Machine-learning estimates, not calculations

Crystal; System; Theory; Binding energy Eb ((Mg_{Hf}–Re_{Hf})⁻ formed from Mg_{Hf}²⁻ + Re_{Hf}⁺, positive if bound) [eV]
m-hafnia; Mg_{Hf}–Re_{Hf} pair; ML-estimated DFT-HSE06; 0.63